Surrogate-model predictions

When Zr-vacancy-assisted migration of Zr-site Nb in rock-salt ZrN in Fm-3m is calculated with ML-estimated DFT (r2SCAN), the migration barrier is 4.44 eV.
We ran ML-DFT (r2SCAN) on Be hopping between interstitial positions in Ga1 Sb1 (2+ charge state) and found that its migration barrier is 0.4 eV.
We ran ML-estimated DFT (r2SCAN) on Cd-vacancy-assisted migration of Cd-site Sc in Cd1 Te1 (1- charge state) and found that its migration barrier is 1.21 eV.
We ran ML-predicted DFT (r2SCAN) on Ni-vacancy-assisted migration of Ni-site P in orthorhombic NiSi in Pnma and found that its migration barrier is 2.08 eV.